{"formula": "(121) orthorhombic Mg₂GeO₄ surface", "sg": "No. 72", "xc": "ML-r²SCAN", "IP [eV]": 6.42}
{"formula": "CeScSe3", "sg": "Cmcm", "case": "(011) surface", "xc": "ML-r²SCAN+rVV10", "IP [eV]": 5.17}
{"formula": "(101̄2) trigonal PaLiNaBr₆ surface", "sg": "No. 163", "xc": "ML-r²SCAN+rVV10", "IP [eV]": 5.15}
{"formula": "(100) tetragonal ZnCdLi₄S₄ surface", "sg": "No. 111", "xc": "ML-r²SCAN+rVV10", "IP [eV]": 5.67}
{"formula": "(112̄) monoclinic Ti₃CdO₈ surface", "sg": "No. 12", "xc": "ML-r²SCAN", "IP [eV]": 6.75}
{"formula": "(011̄2) trigonal ordered Sr₀.₅Ca₀.₅O surface", "sg": "No. 152", "xc": "ML-r²SCAN", "IP [eV]": 3.60}
{"formula": "(022̄1) rhombohedral Sn₃Ti₄Pb₇O₂₁ surface", "sg": "No. 146", "xc": "ML-r²SCAN", "IP [eV]": 5.83}
{"formula": "(121) tetragonal V₈Y₇LaO₃₂ surface", "sg": "No. 82", "xc": "ML-r²SCAN", "IP [eV]": 7.12}